AgFeGe (space group P4/nmm) by ML-DFT-r2SCAN → product of resistivity and mean free path 15.2 ×10⁻¹⁶ Ω m²